Task: estimate the ML-r2SCAN+U shifted to the HSE06 gap result for Fe$_{2}$KP$_{2}$O$_{10}$H$_{3}$ [C2/c].
Answer: refractive index n (λ = 589 nm) 1.74

Q: What does ML-r2SCAN+rVV10 shifted to the HSE06 gap give for SnCrRbO$_{4}$ [Pm]?
A: The refractive index n (λ = 589 nm) is 1.88.

Task: estimate the ML-r2SCAN+rVV10 shifted to the HSE06 gap result for C13H10CuTa2O4 [P21].
Answer: refractive index n (λ = 589 nm) 2.00

Q: What does ML-r2SCAN+rVV10 shifted to the HSE06 gap give for CuAu2F8 [P-1]?
A: The refractive index n (λ = 589 nm) is 1.79.

Q: What does ML-r2SCAN shifted to the HSE06 gap give for IrLa$_{3}$O$_{6}$ [R-3]?
A: The refractive index n (λ = 589 nm) is 2.16.

Q: What does ML-r2SCAN+rVV10 shifted to the HSE06 gap give for CeIn$_{2}$Cl$_{6}$ [R-3]?
A: The refractive index n (λ = 589 nm) is 2.33.

Q: What does ML-r2SCAN shifted to the HSE06 gap give for Tl$_{4}$Y$_{4}$K$_{2}$Te$_{9}$ [C2/m]?
A: The refractive index n (λ = 589 nm) is 3.34.

Task: estimate the ML-r2SCAN shifted to the HSE06 gap result for MnY6Si2S14 [#155].
Answer: refractive index n (λ = 589 nm) 2.61

Q: What does ML-r2SCAN shifted to the HSE06 gap give for TaLa$_{12}$Sb$_{3}$O$_{28}$ [C2/m]?
A: The refractive index n (λ = 589 nm) is 2.02.

Q: What does ML-r2SCAN+rVV10 shifted to the HSE06 gap give for In$_{2}$Na$_{3}$RbBr$_{6}$ [C2/m]?
A: The refractive index n (λ = 589 nm) is 1.97.

Q: What does ML-r2SCAN shifted to the HSE06 gap give for AcNaC$_{4}$O$_{8}$ [Cmcm]?
A: The refractive index n (λ = 589 nm) is 1.66.

Task: estimate the ML-r2SCAN+rVV10 shifted to the HSE06 gap result for YLaSe3 [C2].
Answer: refractive index n (λ = 589 nm) 2.97